CsYFeS3 (Pmmm) | ML-r2SCAN and r2SCAN+rVV10 | static dielectric constant: 11.7
Sb(0001) contact to MoS2 monolayer | ML-r2SCAN+rVV10 with HSE06 band edges (remark: this method failed a lab check) | electron barrier: 0.21 eV
amorphous Ni76Zr24 | ML-r2SCAN (remark: a learned potential made the glass) | formation energy: -0.28 eV/atom
monoclinic PdBi5 (Cm) | ML-r2SCAN+rVV10 | plasma frequency: 4.21 eV
a-Al17.3Ta13.6Si3.1O66 | ML-r2SCAN+rVV10 (remark: a learned potential made the glass) | formation energy: -3.09 eV/atom
hexagonal Rh7CdGe16 (P6/mmm) | ML-r2SCAN | shear modulus: 37.9 GPa
tetragonal Cu5SnBi (I4/mmm), (001) slab | an ML model of the study of adsorption in HSE06 (starting from r2SCAN's structures) | adsorption energy of OH by HSE06: 0.92 eV
Pmn21 Cu2CdSiSe4(010) on Pnma AlO2H(100), fit 2 | ML-r2SCAN+rVV10 with HSE06 band edges | valence offset (film less substrate): 2.50 eV